Surrogate-model predictions

crystal; space group; system; theory; binding energy (positive if they attract) (Fermi level at the valence band's top) [eV]
c-Si; -; pair made of a substitutional Ga impurity and vanadium at an interstitial site; ML-estimated HSE06; 1.1
alpha-quartz SiO2; P3221; vacancy of O next to interstitial Cu; ML-estimated HSE06; -2.41